# Properties predicted by machine learning (not first-principles results)

Task: estimate the ML-DFT (r2SCAN) result for Al with H in solid solution (400 K).
Answer: segregation free energy at grain boundaries (ΔF_seg) -0.23 eV

Task: estimate the ML-DFT (r2SCAN) result for K6Li9LaP6(011) surface (Cmcm).
Answer: surface energy σ 0.47 J/m^2

Q: What does ML-DFT (r2SCAN) give for amorphous Si48Al46Ti6 oxynitride with 26% N (remark: a learned potential made the glass)?
A: The estimated band gap including tail states is 2.37 eV.

Task: estimate the ML-r²SCAN+rVV10 result for the beryllium–tellurium anti-site defect pair in beryllium telluride (BeTe) (F-43m) (charge: 0).
Answer: energy cost of swapping two nearby atoms 9.13 eV

Task: estimate the ML-r²SCAN+rVV10 with HSE06 band edges result for Pna21 MgSiN2(010) on R-3m Sb2Te3(0001).
Answer: E_v(MgSiN2) - E_v(Sb2Te3) -1.55 eV

Q: What does ML-hybrid DFT (HSE06) give for Bi on Se's site in LaBi3Se6 (P21/m) (remark: further charges may be stable)?
A: The transition level ε(0/-) measured from the VBM is 0.34 eV.

Q: What does ML-r²SCAN+rVV10 with HSE06 band edges give for Mg incorporated on the As sublattice (Mg(As)) in As2SeS2 (P21/c) (remark: further charges may be stable)?
A: The transition level ε(+/0) measured from the VBM is 0.40 eV.

Task: estimate the ML-DFT (r2SCAN) result for Mg5Sc4Zn4WAu6 (R-3m).
Answer: Drude plasma frequency 3.25 eV

Q: What does ML-r²SCAN+rVV10 give for NaAgF2 (P21)?
A: The isotopically pure average lattice thermal conductivity at room temperature (r2SCAN, BTE) is 1.32 W/m·K.

Q: What does ML-r²SCAN on a learned potential's paths give for vanadium vacancy hopping in Ta3Ti2Nb4Al12V (P1) (path: the easiest)?
A: The diffusion energy barrier is 2.35 eV.

Q: What does ML-DFT (r2SCAN) give for CaHf2N3(107) surface (Immm)?
A: The r²SCAN adsorption energy of F is -2.99 eV.

Q: What does ML-DFT (r2SCAN) give for amorphous SiO2/HfO2 with an oxide layer of 50% Ce and 50% Pa (remark: a learned potential made the glass; this method failed a lab check; the HfO2 is largely crystalline)?
A: The V_t shift is -0.417 V.

Task: estimate the ML-r²SCAN+rVV10 result for a-Ge–Sb–Se (3 at.% Ge, 19 at.% Sb and 78 at.% Se) (remark: a learned potential made the glass).
Answer: volumetric mass density 4.74 g cm⁻³

Task: estimate the ML-DFT (r2SCAN) result for a dilute Y solute in Au (Fm-3m).
Answer: enthalpy of solution from the pure element -2.72 eV

Task: estimate the ML-r²SCAN with HSE06 band edges result for Si(100) with a NiB overlayer (remark: this method failed a lab check).
Answer: n-type Schottky barrier height 0.54 eV

Q: What does ML-DFT (r2SCAN) give for Al with H in solid solution (850 K)?
A: The segregation free energy at grain boundaries (ΔF_seg) is -0.18 eV.